Surrogate-model predictions

W(110) on GaN(10−10) (wurtzite structure) by ML-predicted r2SCAN+rVV10 (remark: this method failed its lab check) -> work of separation 3.35 J/m^2
anti-anatase-structured dimolybdenum nitride (100) with a thallium(0001) overlayer by ML-predicted r2SCAN+rVV10 (remark: this method has passed no lab check, and failed one on pairs that react) -> work of separation 1.63 J/m^2
P-62m Pt2Ge(10-11) on Fm-3m Ir2P(110) by ML-predicted r2SCAN+rVV10 -> work of separation 3.16 J/m^2
cobalt monoboride (110)/tungsten diboride (10-12) junction by ML-predicted r2SCAN+rVV10 -> work of separation 4.26 J/m^2
YNi2(100)/Mn2Au(001) junction by ML-predicted r2SCAN+rVV10 -> work of separation 3.19 J/m^2
Co2AlSi2(11-20)/Ti3AlC(110) junction by ML-predicted r2SCAN+rVV10 -> work of separation 3.84 J/m^2
MgAg(100)/BaAg5(11-21) junction by ML-predicted r2SCAN+rVV10 -> work of separation 1.8 J/m^2
rubidium oxide (100)/gallium phosphate (10-12) junction by ML-predicted r2SCAN+rVV10 -> work of separation 1.04 J/m^2
Fm-3m NiSi2(110) on Cc Ga2Se3(010) by ML-predicted r2SCAN+rVV10 (remark: this method failed a lab check: work of separation) -> work of separation 0.85 J/m^2
lithium(110)/c-BN(100) junction by ML-predicted r2SCAN+rVV10 (remark: this method failed a lab check: work of separation) -> work of separation 2.58 J/m^2
VRh3(110)/HgCdO2(100) junction by ML-predicted r2SCAN+rVV10 (remark: this method failed a lab check: work of separation) -> work of separation 2.72 J/m^2
Hf2N2S(01-11)/CaMgC2O6(10-11) junction by ML-predicted r2SCAN+rVV10 -> work of separation 0.43 J/m^2
YGe(010)/Co2FeAl(110) junction by ML-predicted r2SCAN+rVV10 -> work of separation 2.92 J/m^2
copper cadmium tin sulfide (001)/germanium difluoride (100) junction by ML-predicted r2SCAN+rVV10 -> work of separation 0.26 J/m^2
MgAu(100)/bismuth(01-12) junction by ML-predicted r2SCAN+rVV10 -> work of separation 1.42 J/m^2
scandium digermanide (010)/cadmium diphosphide (100) junction by ML-predicted r2SCAN+rVV10 (remark: this method failed a lab check: work of separation) -> work of separation 1.43 J/m^2